ML estimates for possibly hypothetical materials

LuNiSnBiO6 [#6] by ML-r2SCAN, without spin-orbit coupling, over all directions -> mean electron effective mass 0.98 m_e
Pd3In2S2 [I213] by ML-PBEsol with spin–orbit coupling -> phonon-limited resistivity at 300 K 48 μΩ cm
CuBSe2 (101)/MnTiO3 (01-12) interface by ML-r2SCAN+rVV10 with HSE06 band edges -> valence offset (film less substrate) 1.44 eV
Fe8As16Au8N7O [#166] by ML-r2SCAN -> formation energy 0.00 eV/atom
Ca2Si [#85], Si diffusion via vacancies, path: the easiest by ML-r2SCAN on a learned potential's paths -> migration barrier 1.65 eV
interface of Ba0.5Ca0.5Zr0.5Hf0.5O3 with LaYO3, coherently strained to (001)-oriented BaSnO3 by an ML model of a dielectric-dependent hybrid with spin–orbit coupling (remark: this method failed a lab check) -> electron barrier from the first layer into the second 1.52 eV
a-Si20.1Al7.6Zr6.9O65.4 by ML-r2SCAN+rVV10 (remark: a learned potential made the glass) -> density 2.96 g/cm³
Cu2Ni15Ag2 [Im-3m] by ML-PBEsol -> phonon-limited resistivity at 300 K 3.94 μΩ cm
a-Zr20.1La8.3Ge6.2O65.3 by ML-r2SCAN (remark: a learned potential made the glass) -> static dielectric constant 20.7
α-In2Se3 monolayer (tetrahedral In down) supported on HfTe2 by ML-r2SCAN+rVV10 with HSE06 band edges (remark: this method failed a lab check) -> electron barrier 0.91 eV
amorphous germanium-antimony-tellurium-selenium (14 at.% Ge, 34 at.% Sb, 24 at.% Te and 28 at.% Se) by ML-r2SCAN+rVV10 (remark: a learned potential made the glass) -> density 5.45 g/cm³
TiAlIrSn [#216] by ML-HSE06 -> predicted band gap 0.75 eV